Estimates, from a fitted model

Columns: ML-estimated in-plane lattice constant [ångströms]; ML-estimated heat conductivity [W/mK]; ML-estimated average atomic volume [Å³]; ML-estimated shear modulus μ [GPa]
P-3m1 Rb$_{2}$Nb$_{0.94}$Mo$_{0.06}$F$_{6}$ is 6.32 1.24 17.0 13.5
R-3m Na2Zr3OF12 is 6.55 1.91 12.4 33.0
P4/mmm Ce$_{2}$AuSn is 4.998 2.27 28 25.2
R-3 Ba$_{7}$SnGd$_{6}$S$_{18}$ is 11.51 0.92 27 26.4
P6$_{1}$22 Ba$_{2}$Li$_{2}$Ge$_{2}$O$_{7}$ is 7.23 1.86 14.8 34.9
I-42m Na2WSe4 is 8.98 1.13 28 6.5
I-43m Ag$_{10}$Cd$_{2}$As$_{4}$S$_{13}$ is 10.12 0.233 21 12.5
P4$_{2}$/mnm Nb$_{20.37}$Mn$_{0.03}$Ru$_{5.7}$Ge$_{3.9}$ is 7.07 13.8 16.6 99
Fm-3m Al0.9P0.1 is 8.89 64 16.7 36.0
P-62m Ge$_{5}$B$_{2}$Ru$_{6}$ is 7.18 11.4 13.3 92
Pm-3m AgZnH$_{3}$ is 3.847 16.0 10.1 20.4
P4/nmm TiCuW0.05Se0.95O is 3.594 1.82 14.5 38.1
I4$_{1}$/a CdC$_{4}$O$_{8}$H$_{6}$ is 10.63 1.59 10.4 9.4
Pm-3m SnNi$_{3}$N is 4.043 12.8 11.7 53
P-3 As$_{2}$H$_{15}$C$_{6}$N$_{3}$O is 9.41 1.59 9.8 6.6
Pm-3n Au$_{3}$Hg$_{20}$ is 7.10 20.6 23 7.1